Learned estimates of DFT results for real and hypothetical materials:

Compound & Symmetry & Case & Method & Remark & Result \\
\hline
Y6NbIn3 & P2_1/m, No. 11 & - & ML-DFT (r2SCAN) & - & estimated energy gap 0.00 eV \\
SrScFeTiO6 & Pc, No. 7 & - & ML-hybrid DFT (HSE06) & - & estimated energy gap 3.60 eV \\
amorphous Hf81Ta14Si5 oxynitride with 5% N & - & - & ML-r²SCAN with HSE06's shift & a learned potential made the glass; this method failed a lab check & estimated Tauc-plot optical bandgap 4.53 eV \\
amorphous 32.5Al2O3·35.8HfO2·31.8TiO2 & - & - & ML-DFT (r2SCAN) & a learned potential made the glass & εs 15.4 \\
β-Al0.75In0.5Ga0.75O3/β-AlIn0.5Ga0.5O3 on β-In0.25Ga1.75O3(−201) & - & - & an ML model of a dielectric-dependent hybrid + SOC & this method failed a lab check & conduction-band edge of β-AlIn0.5Ga0.5O3 above that of β-Al0.75In0.5Ga0.75O3 0.10 eV \\
Rh5GeP3 & Cm & - & ML-hybrid DFT (HSE06) & - & estimated energy gap 0.00 eV \\
ordered Ge1.5Si0.5Te3 & R-3, No. 148 & - & ML-hybrid DFT (HSE06) & - & estimated energy gap 1.33 eV \\
HfO2(001) (tetragonal zirconia structure)/Zn(0001) interface & - & - & ML-r²SCAN+rVV10 with HSE06 band edges & - & n-SBH 1.29 eV \\
Co3(PO4)2 (cobalt phosphate) & P2_1/c, No. 14 & - & ML-DFT (r2SCAN) & - & shear modulus μ 42.9 GPa \\
CaTiSi2Se6 & R3, No. 146 & (01-12) surface plane, from the bulk band edges & ML-hybrid DFT (HSE06) & - & IP 6.18 eV \\
MgThO3 & P21 & - & ML-DFT (r2SCAN) & - & ε_inf 4.07 \\
K3LiSi4 & Pnma & B on Si's site & ML-DD-RSH-CAM & further charges may be stable & (0/-1) charge transition level above the VBM 1.31 eV \\
Be/AlGaAs2(001) contact & - & - & ML-DFT (r2SCAN) & - & γ_int 1.64 J/m2 \\
In0.8125Ga0.1875As0.625Sb0.375/InAlP (In fraction 0.5) interface, coherently strained to (001)-oriented InAs & - & - & ML-HSE06 + SOC & this method failed a lab check & conduction-band edge of In0.5Al0.5P above that of In0.8125Ga0.1875As0.625Sb0.375 0.56 eV \\
Al7Ge13Si4O8 & P3m1, No. 156 & (01-13) surface plane & ML-optB86b-vdW & - & specific surface energy 1.20 J/m2 \\
a-Ge12Sb46Te42 & - & - & ML-r²SCAN+rVV10 & a learned potential made the glass & ΔE_form 0.06 eV per atom \\
ErTi5Ni4 & Pnnm & - & ML-DFT (r2SCAN) & - & formation energy per atom -0.30 eV per atom \\
BiIrS & P2_13, No. 198 & - & ML-r²SCAN+rVV10 & - & conduction-band effective mass 0.84 mₑ \\
Sc4In3 & R-3, No. 148 & - & ML-DFT (r2SCAN) & - & formation energy per atom -0.46 eV per atom \\
AlGaAs (Al fraction 0.75)/In0.0625Ga0.9375P0.75Sb0.25 interface, coherently strained to (001)-oriented Ge & - & - & ML-HSE06 + SOC & this method failed a lab check & conduction-band edge of In0.0625Ga0.9375P0.75Sb0.25 above that of Al0.75Ga0.25As 0.06 eV \\
YB2/SiGe(110) contact & - & - & ML-DFT (r2SCAN) & - & γ_int 0.77 J/m2 \\
Mg2Si(111)/PtCoO2(0001) stack, lattice match 3 & - & - & ML-r²SCAN+rVV10 & this method failed a lab check & work of separation (WoS) 4.24 J/m2 \\
GaP/GaAs interface, coherently strained to (001)-oriented GaP & - & - & ML-HSE06 + SOC & this method failed a lab check & valence-band edge of GaP above that of GaAs -0.72 eV \\
film of K2SnCl6(110) on Cu2O(110) & - & - & ML-r²SCAN+rVV10 with HSE06 band edges & - & valence-band edge of K2SnCl6 above that of Cu2O -2.72 eV \\